Machine-learning estimates, not calculations

an orthorhombic CaNb2O4(100)/orthorhombic PdSe2(001) junction was studied in estimated r2SCAN+rVV10, where its work of separation per unit area equals 1.24 J m⁻².
Within estimated r2SCAN+rVV10, I4/mmm OsAl2(001) on Fm-3m KBr(110) is found to have a work of separation per unit area of 0.4 J m⁻².
Cmcm NbB(111) on R-3m Bi(0001) was studied in estimated r2SCAN+rVV10, where its work of separation per unit area equals 1.37 J m⁻².
P63/mcm Ti5Si3(0001) on I4/mmm TiAl3(001) was studied in estimated r2SCAN+rVV10, where its work of separation per unit area equals 3.4 J m⁻².
Within estimated r2SCAN+rVV10, a bct In(101)/rhombohedral AlF3(0001) junction (remark: this method failed a lab check: work of separation) is found to have a work of separation per unit area of 0.19 J m⁻².
Within estimated r2SCAN+rVV10, a hexagonal Zr(0001)/tetragonal CuGaS2(101) junction (remark: this method failed a lab check: work of separation) is found to have a work of separation per unit area of 2.61 J m⁻².
Within estimated r2SCAN+rVV10, Na(110) on Ta2O5(110) (B-type pentoxide type) (remark: this method failed a lab check: a work of adhesion's change between two substrates) is found to have an interface separation energy of 1.26 J m⁻².
a cubic HfRu(111)/cubic Laves phase YRh2(111) junction was studied in estimated r2SCAN+rVV10, where its work of separation per unit area equals 3.61 J m⁻².
a TaN(10-11) (P-62m)/monoclinic Ni3Sn4(20-1) junction was studied in estimated r2SCAN+rVV10, where its work of separation per unit area equals 2.21 J m⁻².
Within estimated r2SCAN+rVV10, Pb(111) on ScPO4(100) (zircon type) (remark: this method failed a lab check: a work of adhesion's change between two substrates) is found to have an interface separation energy of 0.36 J m⁻².
Within estimated r2SCAN+rVV10, a monoclinic TaS3(10-1)/orthorhombic HfSi(001) junction is found to have a work of separation per unit area of 0.91 J m⁻².
Within estimated r2SCAN+rVV10, a cubic BaNbO3(110)/orthorhombic ScAlO3(001) junction (remark: this method failed a lab check: work of separation) is found to have a work of separation per unit area of 1.87 J m⁻².